ML estimates for real and hypothetical materials (not first-principles results)

Calculations on Zn on Si's site in ZnSiO3 [R-3] (in the growth that favours it most) with ML-r2SCAN with HSE06 band edges (remark: further charges may be stable) yield a defect formation energy at mid-gap of 1.38 eV.
With ML-r2SCAN with HSE06 band edges, we obtain for O-site F in monoclinic CuInW2O8 [#15] (in the growth that favours it most) (remark: further charges may be stable) a defect formation energy at mid-gap of 1.24 eV.
Calculations on Se-site F in monoclinic RbBSe3 [#14] (in the growth that favours it most) with ML-r2SCAN+rVV10 with HSE06 band edges (remark: further charges may be stable) yield a defect formation energy at mid-gap of 1.12 eV.
With ML-r2SCAN with HSE06 band edges, we obtain for Sb on Te's site in TeO2 [P41212] (in the growth that favours it most) (remark: further charges may be stable) a defect formation energy at mid-gap of 0.45 eV.
With ML-r2SCAN with HSE06 band edges, we obtain for the O vacancy in tetragonal hafnia [#141] (in the growth that favours it most) (remark: further charges may be stable) a defect formation energy at mid-gap of -0.36 eV.
Calculations on the Cl vacancy in monoclinic Ba2Zn3Cl10 [#12] (in the growth that favours it most) with ML-r2SCAN with HSE06 band edges (remark: further charges may be stable) yield a defect formation energy at mid-gap of 0.55 eV.
With ML-r2SCAN with HSE06 band edges, we obtain for a native Bi interstitial in orthorhombic bismuthyl nitrate [#54] (in the growth that favours it most) (remark: further charges may be stable) a defect formation energy at mid-gap of 2.93 eV.
Calculations on interstitial Li in Pb5Ta4O15 [P-3m1] (in the growth that favours it most) with ML-r2SCAN with HSE06 band edges (remark: further charges may be stable) yield a defect formation energy at mid-gap of 0.47 eV.